| Compound | Symmetry | Method | Result |
|---|---|---|---|
| InCrS3 | Pnma | ML-r²SCAN+U | vibrational free energy at 100 K 38.3 meV per atom |
| BaLaAgO3 | P21/m | ML-r2SCAN | integrated intensity of the strongest infrared absorption band 963 km/mol |